Estimates, from a fitted model

For each compound: ML-estimated zero-frequency dielectric constant; ML-estimated volume per atom [Å³]; ML-estimated total thermal conductivity [W/(m K)]
KNdNb2O7: 52 14.35 1.34
Ba6AsO4: 22.9 26.6 0.99
Ag3BrN2O6: 7.6 14.85 0.55
KInP4O12: 6.1 13.72 2.41
CaHf3SnO9: 20.3 12.24 2.07
Na5YTiSn2Se10: 15.7 25.6 0.56
Sr4NdB3O10 (Cm): 11.0 13.97 1.44
Li4Al2CdGeO8: 7.7 10.95 3.51
Ba2La0.036Y0.01NbIn0.99O6.054: 30.4 14.32 3.32
Fe2SiGe (I-42d): 46.0 11.93 4.91
Ba3CdNb2O9: 57 14.43 1.95
Ba0.19Sr0.81TiO3: 507 12.10 4.93
Sr2AlFeO5: 14.0 13.11 5.0
Ta3Se2O11Cl: 22.6 15.33 2.31
B5PO10 (P21/c): 4.44 10.85 5.2
SrTePbO6: 10.5 14.91 4.12
La2Zr2GeO9: 20.7 13.53 1.81
K3Sc4F15: 7.8 14.82 3.54
GdTlO2: 26.2 17.53 1.64
Hg3MoO6: 13.3 14.97 1.39
Cd0.95Zn0.05As2: 17.1 25.1 1.87
K3TiIO3: 6.9 23.6 1.25
BaLi2Ta2O7: 41.0 12.18 2.00
SrPt(GeO3)3: 9.1 13.54 2.32
La1.36Y0.64O3 (Ia-3): 14.7 17.28 5.8
KMgV2P3O14: 7.9 13.00 2.71
KEuCuO3: 12.7 14.74 3.46
CsHoV4O12 (P21/c): 11.2 15.68 2.01
Tl3SbSe3: 34.2 29.5 0.318
Rb3Ba2BrO6: 11.6 20.7 0.73
BaZrGe3Se9 (P-6c2): 13.4 27.7 0.55
CaW0.85Mo0.15O4: 10.8 12.98 3.02